Machine-learning estimates, not calculations

{"compound": "tetragonal CuGaS2 (110) on tetragonal HfO2 (001)", "method": "surrogate r²SCAN+rVV10", "interfacial work of separation [J m⁻²]": 0.95}
{"compound": "cubic Ba3SnO (110) on β-Ta2N (10-10)", "method": "surrogate r²SCAN+rVV10", "interfacial work of separation [J m⁻²]": 1.62}
{"compound": "hexagonal WC (10-11) on tetragonal Sr3Ti2O7 (001)", "method": "surrogate r²SCAN+rVV10", "remark": "this method failed a lab check: work of separation", "interfacial work of separation [J m⁻²]": 2.23}
{"compound": "Pnnm CrB4(001) on Pm-3m TbMg(111)", "method": "surrogate r²SCAN+rVV10", "interfacial work of separation [J m⁻²]": 3.33}
{"compound": "rhombohedral B6P (0001) on α-BiNbO4 (010)", "method": "surrogate r²SCAN+rVV10", "interfacial work of separation [J m⁻²]": 1.92}
{"compound": "bcc Li (100) on cubic PrB6 (111)", "method": "surrogate r²SCAN+rVV10", "interfacial work of separation [J m⁻²]": 1.59}
{"compound": "tetragonal Y2BiO2 (101) on cubic Tl2PtCl6 (110)", "method": "surrogate r²SCAN+rVV10", "remark": "this method failed a lab check: work of separation", "interfacial work of separation [J m⁻²]": 1.53}
{"compound": "hexagonal TaS2 (0001) on tetragonal Dy2O2Te (101)", "method": "surrogate r²SCAN+rVV10", "remark": "this method failed a lab check: work of separation", "interfacial work of separation [J m⁻²]": 0.75}
{"compound": "tetragonal Nb3B2 (100) on tetragonal RbN3 (001)", "method": "surrogate r²SCAN+rVV10", "remark": "this method failed a lab check: work of separation", "interfacial work of separation [J m⁻²]": 1.96}
{"compound": "Fm-3m DyH2(111) on Pnnm RuAs2(001)", "method": "surrogate r²SCAN+rVV10", "remark": "this method failed a lab check: work of separation", "interfacial work of separation [J m⁻²]": 2.35}
{"compound": "orthorhombic NiGe (001) on cementite-type Cr3C (001)", "method": "surrogate r²SCAN+rVV10", "interfacial work of separation [J m⁻²]": 4.74}
{"compound": "cubic MnS (100) on triclinic HfZrO4 (001) [baddeleyite (001)]", "method": "surrogate r²SCAN+rVV10", "interfacial work of separation [J m⁻²]": 1.57}
{"compound": "Pm-3m TiRe(110) on Fd-3m TiW(110) [bcc (110)]", "method": "surrogate r²SCAN+rVV10", "interfacial work of separation [J m⁻²]": 6.41}
{"compound": "monoclinic Pt3Si (10-1) on antiperovskite Na3OCl (110)", "method": "surrogate r²SCAN+rVV10", "remark": "this method failed a lab check: work of separation", "interfacial work of separation [J m⁻²]": 1.61}
{"compound": "trigonal SiO2 (10-10) on monoclinic YTaO4 (001)", "method": "surrogate r²SCAN+rVV10", "interfacial work of separation [J m⁻²]": 3.36}
{"compound": "CuAu(101) on MoN(0001) (δ-MoN structure)", "method": "surrogate r²SCAN+rVV10", "remark": "this method has passed no lab check, and failed one on pairs that react", "interfacial work of separation [J m⁻²]": 2.14}
{"compound": "monoclinic Nb2Se3 (10-1) on tetragonal Mo3B2 (201)", "method": "surrogate r²SCAN+rVV10", "interfacial work of separation [J m⁻²]": 1.51}
{"compound": "cubic Ge (111) on rock-salt MgO (100)", "method": "surrogate r²SCAN+rVV10", "interfacial work of separation [J m⁻²]": 0.54}
{"compound": "CrB-type NiB (111) on L21 Co2FeAl (110)", "method": "surrogate r²SCAN+rVV10", "interfacial work of separation [J m⁻²]": 4.35}
{"compound": "tetragonal SrNb4O6 (001) on cubic YB6 (111)", "method": "surrogate r²SCAN+rVV10", "interfacial work of separation [J m⁻²]": 1.02}
{"compound": "tetragonal MnIr (110) on antifluorite Na2O (110)", "method": "surrogate r²SCAN+rVV10", "remark": "this method failed a lab check: work of separation", "interfacial work of separation [J m⁻²]": 1.99}
{"compound": "fcc Cu (100) on orthorhombic K2Se3 (010)", "method": "surrogate r²SCAN+rVV10", "remark": "this method failed a lab check: work of separation", "interfacial work of separation [J m⁻²]": 1.91}
{"compound": "hexagonal MoC (10-10) on hexagonal TiB2 (10-11)", "method": "surrogate r²SCAN+rVV10", "interfacial work of separation [J m⁻²]": 4.3}
{"compound": "rhombohedral NaLuS2 (10-14) on tetragonal ZnF2 (100)", "method": "surrogate r²SCAN+rVV10", "interfacial work of separation [J m⁻²]": 0.77}